Estimates for ideal, clean interfaces

- PrMg₂(111) (Fd-3m)/RuO₂(101) (P4₂/mnm) interface: surrogate r²SCAN+rVV10 interfacial work of separation 4.8 J/m^2
- R-3m Ti5Al2C3(0001) on R-3 MgTiO3(0001): surrogate r²SCAN+rVV10 (remark: this method failed a lab check: work of separation) interfacial work of separation 3.5 J/m^2
- HgI₂(001) (P4₂/nmc)/Ba₅Sb₄(201) (Cmce) interface: surrogate r²SCAN+rVV10 interfacial work of separation 1.1 J/m^2
- Bi₂Ru₂O₇(100) (Fd-3m)/NbSb₂(20-1) (C2/m) interface: surrogate r²SCAN+rVV10 interfacial work of separation 1.3 J/m^2